# A fitted model's guesses (not first-principles results)

formula; functional; remark; formation energy [eV/atom]
a-Si–Al–O–N (21.2 at.% Si, 15.4 at.% Al, 58.9 at.% O and 4.4 at.% N); ML-DFT (r2SCAN); a learned potential made the glass; -2.82
a-Si17.8La6.7Ta5Ti4O66.4; ML-DFT (r2SCAN); a learned potential made the glass; -3.11
a-Ta–Si–Sc–O–N (15.4 at.% Ta, 15.1 at.% Si, 5.4 at.% Sc, 38.4 at.% O and 25.6 at.% N); ML-DFT (r2SCAN); a learned potential made the glass; -2.20
a-Ga–Ta–Y–O–N (23.7 at.% Ga, 10.6 at.% Ta, 2.2 at.% Y, 59.7 at.% O and 3.8 at.% N); ML-DFT (r2SCAN); a learned potential made the glass; -2.49
a-GeSiAs (atomic ratio Ge:Si:As = 8:85:7); ML-r2SCAN+D3; a learned potential made the glass; -0.46
a-AsSbTe (atomic ratio As:Sb:Te = 15:21:64); ML-r2SCAN+D3; a learned potential made the glass; 0.06
a-SiS (atomic ratio Si:S = 13:87); ML-r2SCAN+D3; a learned potential made the glass; -0.21
a-SiTeSe (atomic ratio Si:Te:Se = 17:72:11); ML-r2SCAN+D3; a learned potential made the glass; 0.01
a-GaSiAsS (atomic ratio Ga:Si:As:S = 16:15:24:45); ML-r2SCAN+D3; a learned potential made the glass; -0.40
amorphous Ge21As10Te46Se23; ML-r2SCAN+D3; a learned potential made the glass; 0.01
amorphous Ta38La32Si30 oxynitride with 23% N; ML-DFT (r2SCAN); a learned potential made the glass; -2.74
a-SiSe (atomic ratio Si:Se = 27:73); ML-r2SCAN+D3; a learned potential made the glass; -0.31
a-Al–Si–La–O–N (17.4 at.% Al, 13.1 at.% Si, 8.1 at.% La, 55.3 at.% O and 6.1 at.% N); ML-DFT (r2SCAN); a learned potential made the glass; -3.00
a-Si–Y–Sc–O–N (17.7 at.% Si, 14.9 at.% Y, 6.7 at.% Sc, 46.8 at.% O and 14 at.% N); ML-DFT (r2SCAN); a learned potential made the glass; -2.94
a-Al20Sc13.1Si3.1Ta2.3O61.5; ML-DFT (r2SCAN); a learned potential made the glass; -3.29
a-SiSbTeSe (atomic ratio Si:Sb:Te:Se = 34:21:25:20); ML-r2SCAN+D3; a learned potential made the glass; -0.04
a-Si23.4La9.8Ti1.7O65; ML-DFT (r2SCAN); a learned potential made the glass; -3.16
amorphous Si68Ti22Ta10 oxynitride with 17% N; ML-DFT (r2SCAN); a learned potential made the glass; -2.57
a-Si–Ta–O–N (34.9 at.% Si, 2.2 at.% Ta, 37.7 at.% O and 25.1 at.% N); ML-DFT (r2SCAN); a learned potential made the glass; -2.05
a-SiAsTeSe (atomic ratio Si:As:Te:Se = 25:22:49:4); ML-r2SCAN+D3; a learned potential made the glass; 0.04
a-Si–Ti–O–N (20.8 at.% Si, 13.3 at.% Ti, 61.3 at.% O and 4.6 at.% N); ML-DFT (r2SCAN); a learned potential made the glass; -2.80
a-GeSiSbSe (atomic ratio Ge:Si:Sb:Se = 6:5:17:72); ML-r2SCAN+D3; a learned potential made the glass; -0.14
a-KGaSiTeSe (atomic ratio K:Ga:Si:Te:Se = 23:6:17:27:27); ML-r2SCAN+D3; a learned potential made the glass; -0.58
melt-quenched amorphous Ga0.05As0.22S0.73; ML-r2SCAN+D3; a learned potential made the glass; -0.06
a-GaSbTe (atomic ratio Ga:Sb:Te = 22:15:63); ML-r2SCAN+D3; a learned potential made the glass; -0.15
a-GaGeAsTe (atomic ratio Ga:Ge:As:Te = 44:14:28:14); ML-r2SCAN+D3; a learned potential made the glass; -0.22
amorphous As27Se62S11; ML-r2SCAN+D3; a learned potential made the glass; 0.01
a-GeSiTe (atomic ratio Ge:Si:Te = 33:18:49); ML-r2SCAN+D3; a learned potential made the glass; 0.08
a-Si–Ta–Y–O–N (17.6 at.% Si, 11.3 at.% Ta, 4.3 at.% Y, 60.8 at.% O and 6 at.% N); ML-DFT (r2SCAN); a learned potential made the glass; -2.84
a-Mg23.3Al17.1Si3.5O56; ML-DFT (r2SCAN); a learned potential made the glass; -2.97
amorphous Sb82La18 oxide; ML-DFT (r2SCAN); a learned potential made the glass; -2.06
a-AsSbS (atomic ratio As:Sb:S = 39:9:52); ML-r2SCAN+D3; a learned potential made the glass; -0.07